Estimates, from a fitted model

# ML-estimated volume resistivity [μΩ cm]; ML-estimated melting point [K]; ML-estimated formation enthalpy [eV/atom]; ML-estimated rigidity [GPa]
CsNi2S2 186 1300 -0.76 17.8
orthorhombic HfPtZr (Pnma, no. 62) 135 2100 -0.93 58
GaMo4C3 62 2100 -0.15 119
NbCdSi 57 1700 -0.33 77
Ge4Re2O 137 1500 -0.38 84
Ti3BN2 46.1 2900 -1.58 179
SrRh2Si2 27.2 1900 -0.93 70
AlV2N 52 2100 -0.83 119